Learned estimates of DFT results for known or invented materials

With ML-DFT-r2SCAN, we obtain for Ni2Ir3Rh10 in Pm-3n a current spin polarization of -11 %.

Calculations on VIr3Ru3Rh in I-4m2, tetragonal with ML-DFT-r2SCAN yield a current spin polarization of -1 %.

With ML-DFT-r2SCAN, we obtain for Sr2Ca3Y2Ni8Sn in P3m1, trigonal a current spin polarization of 3 %.

Calculations on CeGa2AmO6 in Imm2, orthorhombic with ML-r²SCAN+U yield a current spin polarization of 99 %.

Calculations on V4FeAl in F-43m, cubic with ML-DFT-r2SCAN yield a current spin polarization of -11 %.

Calculations on ordered Np4Te4S5Mo0.5W0.5 in R-3m, rhombohedral with ML-DFT-r2SCAN yield a current spin polarization of 90 %.

Calculations on K3Eu3Ni6S8 in Cmmm, orthorhombic with ML-DFT-r2SCAN yield a current spin polarization of 64 %.

With ML-DFT-r2SCAN, we obtain for MoMn6SnN2 in P4/mmm, tetragonal a current spin polarization of 1 %.

With ML-DFT-r2SCAN, we obtain for BiU4O4S5 in I4/mmm, tetragonal a current spin polarization of 89 %.

With ML-DFT-r2SCAN, we obtain for ScCo3Pd2 in R-3, rhombohedral a current spin polarization of 46 %.

With ML-DFT-r2SCAN, we obtain for MnAg2Au8 in C2/m, monoclinic a current spin polarization of 29 %.

Calculations on CaNi8Ru9Au2C4 in I4/mmm, tetragonal with ML-DFT-r2SCAN yield a current spin polarization of 15 %.

Calculations on TiV4WSi2 in P-4m2, tetragonal with ML-DFT-r2SCAN yield a current spin polarization of -10 %.

With ML-DFT-r2SCAN, we obtain for Ti2Mn2Mg in Immm, orthorhombic a current spin polarization of 31 %.

Calculations on Y3ScRu8 in R3m, rhombohedral with ML-DFT-r2SCAN yield a current spin polarization of -2 %.

Calculations on Mo2Pd5Pt in Pbam, orthorhombic with ML-DFT-r2SCAN yield a current spin polarization of 14 %.

Calculations on Sc5Ir4Ca in P4/mmm, tetragonal with ML-DFT-r2SCAN yield a current spin polarization of 12 %.

With ML-r²SCAN+rVV10, we obtain for CrBaSe6 in C2/m a current spin polarization of 10 %.

Calculations on BeNi4Zn in F-43m with ML-DFT-r2SCAN yield a current spin polarization of 22 %.

With ML-DFT-r2SCAN, we obtain for Fe3Cd6Al in P2_1/m, monoclinic a current spin polarization of 64 %.

With ML-DFT-r2SCAN, we obtain for Th3Mo4AsC3 in R3m, rhombohedral a current spin polarization of -2 %.

Calculations on TaV2Be16C10 in P4/mmm, tetragonal with ML-DFT-r2SCAN yield a current spin polarization of -4 %.

Calculations on La20TcSn4Ru7 in I4/mcm, tetragonal with ML-DFT-r2SCAN yield a current spin polarization of -5 %.

Calculations on PuRu3Rh2 in P6/mmm with ML-DFT-r2SCAN yield a current spin polarization of -13 %.